Estimates from a network trained on simulations:

| formula | space group | system | theory | remark | result |
|---|---|---|---|---|---|
| P63/mmc InSe(0001) on R-3m Bi2Te3(0001) | - | - | ML-r2SCAN+rVV10 with HSE06 band edges | - | valence offset (film less substrate) -0.25 eV |
| monoclinic NaIn(BrO3)4 | P21/c | - | ML-r2SCAN+rVV10 | - | formation energy -0.36 eV/atom |
| cubic MgSiO3 | Pm-3m | - | ML-r2SCAN meta-GGA | without LO-TO splitting | highest zone-center phonon frequency 669 cm-1 |
| a-GeSbSe (atomic ratio Ge:Sb:Se = 13:15:72) | - | - | ML-r2SCAN+D3 | a learned potential made the glass | formation energy -0.12 eV/atom |
| layered LiNbO2 | - | - | ML-r2SCAN meta-GGA | - | mean electron effective mass 2.25 m_e |
| tetragonal SnRe4Al4 | I4mm | - | ML-r2SCAN, quasi-harmonic to first order | - | mean linear thermal expansion at 300 K by r2SCAN 6.8 10⁻⁶/K |
| a-Si19.3Mg16.1Al3.9O60.6 | - | - | ML-HSE06 hybrid DFT | a learned potential made the glass | predicted gap with tail states 5.40 eV |
| tetragonal Fe2Rh9Zn | P4/mmm | neutral V_{Zn}, Zn-rich | ML-r2SCAN meta-GGA | - | formation energy 2.44 eV |
| α-Pt2Si (101)/rhombohedral Ba3W2O9 (01-12) | - | - | ML-r2SCAN+rVV10 with HSE06 band edges | this method failed a lab check | electron barrier 1.60 eV |
| Heusler YAg2In (100) | - | - | ML-r2SCAN meta-GGA | - | surface energy 1.22 J/m2 |
| orthorhombic Ba3BPS7 | Pnma | - | ML-r2SCAN+rVV10 | without LO-TO splitting | highest zone-center phonon frequency 848 cm-1 |
| trigonal Zn3BN3 | P3 | - | ML-r2SCAN meta-GGA | without LO-TO splitting | highest zone-center phonon frequency 1537 cm-1 |